Sc6Te3P2Se3 (Fmmm, No. 69) was studied in ML-r2SCAN+rVV10, where its shear modulus G equals 38.8 GPa.